Rough figures, taken from calculations and perturbed at random

We ran approximate HSE on substitutional niobium on the tin site adjacent to substitutional zinc on the tin site in rutile tin dioxide and found that its (0/-) defect level above the top of the valence band is 1.2 eV.
When substitutional yttrium on the aluminum site adjacent to substitutional yttrium on the aluminum site in aluminum nitride is calculated with approximate HSE, the association energy (Fermi energy at mid-gap, positive = bound) is -0.04 eV.
When substitutional calcium on the gallium site adjacent to substitutional tin on the gallium site in beta-gallium oxide in C2/m is calculated with approximate HSE, the association energy (neutral defects, positive = bound) is 3.9 eV.
When germanium-vacancy-assisted migration of germanium-site nitrogen in germanium (charge state -2, unpaired electrons: 1) is calculated with approximate HSE (remark: The search reached its limit of time before it had tried every likely hop, so a lower path is likelier than usual; r2SCAN's barrier changed by +0.30 eV from the smaller supercell to the larger, so it may not be converged in the cell's size; At the lowest form or the saddle a carrier is only weakly bound, and spreads over much of the supercell), the E_m (3D) is 2.27 eV.
We ran approximate HSE on antisite arsenic on the gallium sublattice adjacent to substitutional carbon on the arsenic site in gallium arsenide and found that its association energy (As(Ga)[2+] + C(As)[-] -> (As(Ga)-C(As))[+], positive = bound) is 0.74 eV.
We ran approximate HSE on a carbon substitutional adjacent to a tellurium substitutional in silicon and found that its association energy (C(Si)[0] + Te(Si)[0] -> (C(Si)-Te(Si))[0], positive = bound) is 0.96 eV.
We ran approximate HSE on substitutional germanium on the aluminum site adjacent to substitutional zirconium on the aluminum site in α-alumina in R-3c and found that its association energy (Fermi energy at the valence band edge, positive = bound) is -0.26 eV.
We ran approximate HSE on substitutional silicon on the indium site adjacent to an oxygen vacancy in bixbyite indium oxide and found that its association energy (Si(In)[+] + V(O)[2+] -> (Si(In)-V(O))[3+], positive = bound) is 0.96 eV.
We ran approximate HSE on substitutional fluorine on the oxygen site adjacent to substitutional magnesium on the hafnium site in monoclinic ordered Hf₀.₅Zr₀.₅O₂ in Pc (alloy with ordered site occupancy) (remark: the host may rearrange around Mg_Hf(0)) and found that its association energy (neutral defects, positive = bound) is 4.75 eV.
We ran approximate HSE on substitutional aluminum on the silicon site adjacent to a fluorine interstitial in low quartz (silica) (remark: Al_Si–F_i(0) can rearrange into a lower defect; Al_Si–F_i can rearrange into a lower defect) and found that its (0/-) defect level above the top of the valence band is 2.13 eV.
We ran approximate r²SCAN on S migration by the interstitial mechanism in YF3 in Pnma (orthorhombic, charge +2) and found that its energy barrier for migration along [0 1 0] is 1.23 eV.
When a tellurium divacancy in cadmium telluride is calculated with approximate HSE, the association energy (neutral defects, positive = bound) is 0.37 eV.
When substitutional niobium on the titanium site adjacent to a titanium vacancy in tetragonal strontium titanate is calculated with approximate HSE (remark: sensitive to the host's soft mode; the perfect host can distort, which the reference lacks; the host may rearrange around Nb_Ti–v_Ti(+1); Nb_Ti–v_Ti can rearrange into a lower defect; the host may rearrange around v_Ti(0); v_Ti can rearrange into a lower defect), the association energy (Nb(Ti)[+] + V(Ti)[0] -> (Nb(Ti)-V(Ti))[+], positive = bound) is 0.12 eV.
When substitutional aluminum on the silicon site adjacent to a silicon vacancy in 4H-silicon carbide is calculated with approximate HSE (remark: Al_Si–v_Si(0) can rearrange into a lower defect; Al_Si–v_Si(-1) can rearrange into a lower defect; Al_Si–v_Si can rearrange into a lower defect), the (0/-) defect level above the top of the valence band is 0.95 eV.
We ran approximate HSE on substitutional aluminum on the germanium site adjacent to a hydrogen interstitial in quartz-type germanium dioxide (remark: the host may rearrange around Al_Ge–H_i(-2); at or just beyond a band edge in HSE06) and found that its (0/2-) defect level above the top of the valence band is 5.2 eV.
When Ga on Zr's site next to Nb on Zr's site in monoclinic ZrO2 in P21/c is calculated with approximate HSE (remark: the host may rearrange around Ga_Zr–Nb_Zr(+2); the host may rearrange around Ga_Zr(+1)), the association energy (Ga(Zr)[+] + Nb(Zr)[+] -> (Ga(Zr)-Nb(Zr))[2+], positive = bound) is -0.34 eV.
When substitutional lithium on the zinc site adjacent to a gallium vacancy in monoclinic IGZO in P2/m (alloy with ordered site occupancy) is calculated with approximate HSE (remark: the host may rearrange around Li_Zn–v_Ga(+2); Li_Zn–v_Ga can rearrange into a lower defect; the host may rearrange around v_Ga(0); v_Ga can rearrange into a lower defect), the association energy (Li(Zn)[+] + V(Ga)[0] + h⁺ -> (Li(Zn)-V(Ga))[2+], positive = bound) is 3.1 eV.
When an oxygen–scandium divacancy in C-type scandium oxide is calculated with approximate HSE, the (-/2-) defect level below the bottom of the conduction band is 0.97 eV.
When As on N's site next to Sc on Ga's site in wurtzite GaN in P63mc is calculated with approximate HSE, the association energy (As(N)[+] + Sc(Ga)[0] + h⁺ -> (As(N)-Sc(Ga))[2+], positive = bound) is 0.22 eV.
When Cl migration by the interstitial mechanism in TiO2 in P42/mnm (rutile, charge -1) is calculated with approximate HSE (remark: r2SCAN's barrier changed by +0.42 eV from the smaller supercell to the larger, so it may not be converged in the cell's size; In r2SCAN another form that isn't compact lies up to 0.5 eV below the one that the barrier counts from), the E_m (3D) is 2.24 eV.
We ran approximate r²SCAN on oxygen-vacancy-assisted migration of oxygen-site carbon in magnesium oxide (charge state 0, unpaired electrons: 2) (remark: If the spin changes on the way, to 0 unpaired electrons, the barrier in r2SCAN could be as low as 3.45 eV; If the spin changes on the way, to 0 unpaired electrons, the barrier in HSE06 could be as low as 3.22 eV) and found that its E_m (3D) is 4.18 eV.
When substitutional nitrogen on the oxygen site adjacent to a lithium interstitial in monoclinic hafnium oxide is calculated with approximate HSE (remark: N_O–Li_i(+6) may not be converged; the host may rearrange around N_O(+6); N_O(+6) may not be converged), the association energy (Fermi level at the host's own trapped hole's level, positive = bound) is -0.29 eV.
When substitutional germanium on the silicon site adjacent to a nitrogen vacancy in beta-silicon nitride in P6₃/m is calculated with approximate HSE, the association energy (Ge(Si)[0] + V(N)[+] -> (Ge(Si)-V(N))[+], positive = bound) is 1.21 eV.
We ran approximate r²SCAN on migration of the gallium interstitial in zircon-type ZrSiO₄ (charge state +1) and found that its energy barrier for migration along [0 0 1] is 0.43 eV.